Predictions of a model fitted to DFT (not simulated directly)

Calculations on monoclinic KInSiSe2S [C2/m] with ML-r²SCAN+rVV10 yield a predicted band gap of 1.74 eV.

With ML-RPBE, we obtain for the (11-1) surface of AlTaO4 [P21/c] an adsorption energy of N by RPBE of 2.41 eV.

With ML-DFT-r2SCAN, we obtain for orthorhombic KGa(TeO3)(OH)2 [Cmcm] a static dielectric constant of 8.2.

Calculations on YbPtBi [F-43m] with ML-r²SCAN+rVV10 yield a predicted band gap of 0.00 eV.

Calculations on Ge–Sb–Te–S glass (16 at.% Ge, 17 at.% Sb, 21 at.% Te and 46 at.% S) with ML-r²SCAN+D3 (remark: a learned potential made the glass) yield a formation energy of -0.17 eV/atom.

With ML-r²SCAN+rVV10, we obtain for Pt(111) on Ta-ended TaN(0001) (tungsten carbide structure) (remark: this method failed a lab check) a work of separation of 6.30 J/m².

Calculations on orthorhombic Sr3Sn2O7 (100)/PbFCl-type LaSF (001) with ML-r²SCAN+rVV10 (remark: this method failed a lab check) yield a work of separation of 0.71 J/m².

Calculations on fcc Al (100) on cubic GaP (110) with ML-r²SCAN+rVV10 with HSE06 band edges (remark: this method failed a lab check) yield an electron barrier of 1.14 eV.

Calculations on orthorhombic Ag2BaSnS4 (001) grown on orthorhombic Ca3AsN (100) with ML-r²SCAN+rVV10 with HSE06 band edges yield a valence offset (film less substrate) of -0.78 eV.

With ML-r²SCAN+rVV10, we obtain for a TaS2 contact to 1L-SnO a unrelaxed work of separation of 0.26 J/m².

With ML-r²SCAN with HSE06 band edges, we obtain for the point defect Ru_Cd in cubic ordered Mg0.125Cd0.875Se [F-43m] (remark: further charges may be stable) a transition level above valence band (+1/0) of 0.87 eV.

Calculations on Pd (001) on a matlockite-type LaOCl (001) substrate with ML-r²SCAN+rVV10 with HSE06 band edges yield an electron barrier of 2.13 eV.

Calculations on triclinic Cd4ZnBe3S8 (110) [P1] with ML-r²SCAN+rVV10 yield a surface energy of 0.62 J/m².

Calculations on tetragonal Al2SnSe [I-42d] with ML-DFT-r2SCAN yield a mean electron effective mass of 0.35 electron masses.

Calculations on the a-Al2O3–GaLu interface with ML-DFT-r2SCAN (remark: a learned potential made the glass) yield a unrelaxed work of separation of 2.82 J/m².

With ML-r²SCAN with HSE06 band edges, we obtain for the Ni2Sc/ZnO (000-1) interface (remark: this method failed a lab check) an electron barrier of -0.10 eV.